# Predictions of a model fitted to DFT for known or invented materials

Calculations on the Cd0.6875Zn0.3125Se/In0.4375Al0.4375Ga0.125As heterojunction on a (001) GaAs substrate with ML-HSE06 with spin–orbit coupling (remark: this method failed a lab check) yield a barrier height for holes going from Zn0.3125Cd0.6875Se to In0.4375Al0.4375Ga0.125As of -0.61 eV.

Calculations on the Ga0.625Al0.375Sb/In0.125Ga0.875As0.6875Sb0.3125 heterojunction on a (001) InP substrate with ML-HSE06 with spin–orbit coupling (remark: this method failed a lab check) yield a barrier height for holes going from Al0.375Ga0.625Sb to In0.125Ga0.875As0.6875Sb0.3125 of 0.38 eV.

With ML-HSE06 with spin–orbit coupling, we obtain for the CdTe0.3125S0.6875/CdS heterojunction on a (001) ZnTe substrate (remark: this method failed a lab check) a barrier height for holes going from CdS0.6875Te0.3125 to CdS of 0.64 eV.

Calculations on the GaSb0.625As0.375/Ga0.875In0.125Sb heterojunction on a (001) In0.125Al0.875Sb substrate with ML-HSE06 with spin–orbit coupling (remark: this method failed a lab check) yield a barrier height for holes going from GaAs0.375Sb0.625 to In0.125Ga0.875Sb of 0.00 eV.

With ML-HSE06 with spin–orbit coupling, we obtain for the Ge/Sn0.0625Si0.9375 heterojunction on a (001) GaAs substrate (remark: this method failed a lab check) a barrier height for holes going from Ge to Si0.9375Sn0.0625 of 0.52 eV.

Calculations on the Ga0.4375In0.5625As/Al0.625Ga0.375As0.75Sb0.25 heterojunction on a (001) GaAs substrate with ML-HSE06 with spin–orbit coupling (remark: this method failed a lab check) yield a barrier height for holes going from In0.5625Ga0.4375As to Al0.625Ga0.375As0.75Sb0.25 of 0.09 eV.

Calculations on In0.25Ga0.75Sb/In0.125Al0.8125Ga0.0625As0.5Sb0.5 on InP(110) with ML-HSE06 with spin–orbit coupling (remark: this method failed a lab check) yield a barrier height for holes going from In0.25Ga0.75Sb to In0.125Al0.8125Ga0.0625As0.5Sb0.5 of 0.94 eV.

Calculations on the Zn0.5Hg0.5Te/Cd0.1875Zn0.8125S heterojunction on a (001) Zn0.375Cd0.625Te substrate with ML-HSE06 with spin–orbit coupling (remark: this method failed a lab check) yield a barrier height for holes going from Hg0.5Zn0.5Te to Zn0.8125Cd0.1875S of 0.84 eV.

Calculations on Al0.3125Ga0.6875Sb/GaSb on InP(110) with ML-HSE06 with spin–orbit coupling (remark: this method failed a lab check) yield a barrier height for holes going from Al0.3125Ga0.6875Sb to GaSb of -0.12 eV.

With ML-HSE06 with spin–orbit coupling, we obtain for the AlSb0.6875As0.3125/Al0.4375In0.5625As heterojunction on a (001) InP substrate (remark: this method failed a lab check) a barrier height for holes going from AlAs0.3125Sb0.6875 to In0.5625Al0.4375As of 0.45 eV.

With ML-HSE06 with spin–orbit coupling, we obtain for the Ga0.5625Al0.4375Sb/InP heterojunction on a (001) GaSb substrate (remark: this method failed a lab check) a barrier height for holes going from Al0.4375Ga0.5625Sb to InP of 0.64 eV.

Calculations on Si0.875Sn0.125/Cd0.0625Mg0.9375S on GaAs(110) with ML-HSE06 with spin–orbit coupling (remark: this method failed a lab check) yield a barrier height for holes going from Si0.875Sn0.125 to Cd0.0625Mg0.9375S of 2.44 eV.

With ML-HSE06 with spin–orbit coupling, we obtain for the Hg0.1875Cd0.8125S0.75Te0.25/InP0.625As0.375 heterojunction on a (110) In0.3125Ga0.6875As substrate (remark: this method failed a lab check) a barrier height for holes going from Hg0.1875Cd0.8125S0.75Te0.25 to InAs0.375P0.625 of -0.36 eV.

Calculations on the In0.25Al0.75As0.4375Sb0.5625/In0.8125Al0.1875As0.625Sb0.375 heterojunction on a (001) GaAs substrate with ML-HSE06 with spin–orbit coupling (remark: this method failed a lab check) yield a barrier height for holes going from In0.25Al0.75As0.4375Sb0.5625 to In0.8125Al0.1875As0.625Sb0.375 of -0.23 eV.

Calculations on the Ga0.5625In0.4375As/AlP heterojunction on a (001) InP substrate with ML-HSE06 with spin–orbit coupling (remark: this method failed a lab check) yield a barrier height for holes going from In0.4375Ga0.5625As to AlP of 0.64 eV.

Calculations on the Al0.5625Ga0.4375As0.6875Sb0.3125/Ga0.9375In0.0625As heterojunction on a (001) GaP0.5Sb0.5 substrate with ML-HSE06 with spin–orbit coupling (remark: this method failed a lab check) yield a barrier height for holes going from Al0.5625Ga0.4375As0.6875Sb0.3125 to In0.0625Ga0.9375As of 0.01 eV.

Calculations on In0.4375Ga0.5625As0.9375Sb0.0625/In0.1875Al0.75Ga0.0625As0.8125Sb0.1875 on AlAs(001) with ML-HSE06 with spin–orbit coupling (remark: this method failed a lab check) yield a barrier height for holes going from In0.4375Ga0.5625As0.9375Sb0.0625 to In0.1875Al0.75Ga0.0625As0.8125Sb0.1875 of 0.27 eV.

With ML-HSE06 with spin–orbit coupling, we obtain for AlAs0.25Sb0.75/In0.5625Ga0.4375As0.625Sb0.375 on GaAs(001) (remark: this method failed a lab check) a barrier height for holes going from AlAs0.25Sb0.75 to In0.5625Ga0.4375As0.625Sb0.375 of -0.25 eV.

With ML-HSE06 with spin–orbit coupling, we obtain for the Al0.75In0.25As/In0.5625Ga0.4375As0.3125P0.6875 heterojunction on a (001) GaAs substrate (remark: this method failed a lab check) a barrier height for holes going from In0.25Al0.75As to In0.5625Ga0.4375As0.3125P0.6875 of -0.09 eV.

Calculations on the Al0.25In0.75P/In0.125Ga0.875As0.25P0.75 heterojunction on a (001) InP substrate with ML-HSE06 with spin–orbit coupling (remark: this method failed a lab check) yield a barrier height for holes going from In0.75Al0.25P to In0.125Ga0.875As0.25P0.75 of -0.47 eV.

With ML-HSE06 with spin–orbit coupling, we obtain for the Ge0.71875Si0.28125/GaAs heterojunction on a (001) Si substrate (remark: this method failed a lab check) a barrier height for holes going from Si0.28125Ge0.71875 to GaAs of 0.28 eV.

With ML-HSE06 with spin–orbit coupling, we obtain for the Ga0.875In0.125N/ZnO heterojunction on a (0001) GaN substrate (remark: this method failed a lab check) a barrier height for holes going from In0.125Ga0.875N to ZnO of 0.05 eV.

With ML-HSE06 with spin–orbit coupling, we obtain for the InP/In0.8125Ga0.1875As0.9375P0.0625 heterojunction on a (110) GaAs0.375Sb0.625 substrate (remark: this method failed a lab check) a barrier height for holes going from InP to In0.8125Ga0.1875As0.9375P0.0625 of -0.45 eV.

Calculations on the In0.9375Al0.0625As0.875Sb0.125/In0.375Al0.625As0.5625Sb0.4375 heterojunction on a (001) InAs substrate with ML-HSE06 with spin–orbit coupling (remark: this method failed a lab check) yield a barrier height for holes going from In0.9375Al0.0625As0.875Sb0.125 to In0.375Al0.625As0.5625Sb0.4375 of 0.02 eV.